{"compound": "Y-Au-Sn compound YAu₄Sn", "space_group": "P6/mmm", "method": "ML-r²SCAN", "CIELAB lightness L*": 86.1}